SiTe2Se6 in C2/m was studied in ML-r2SCAN+rVV10, where its shear modulus equals 15.2 GPa.
hexagonal W7Bi8Se14Te8 in P-6 was studied in ML-DFT (r2SCAN), where its shear modulus equals 15.9 GPa.
trigonal RuPd6ZrCa5Ba4 in P3m1 was studied in ML-DFT (r2SCAN), where its shear modulus equals 12.8 GPa.
K2Rb4Gd3Y3Se12 in P212121 was studied in ML-r2SCAN+rVV10, where its shear modulus equals 23.9 GPa.
Within ML-DFT (r2SCAN), rhombohedral Nb3Ti13P12 in R3 is found to have a shear modulus of 98 GPa.
tetragonal PtNi3Nb6Ta2 in I4mm was studied in ML-DFT (r2SCAN), where its shear modulus equals 71 GPa.
Within ML-r2SCAN+rVV10, monoclinic GaMg2PN4 in Pc is found to have a shear modulus of 97 GPa.
Within ML-DFT (PBEsol), trigonal Zr3N4H in P3m1 is found to have a shear modulus of 73 GPa.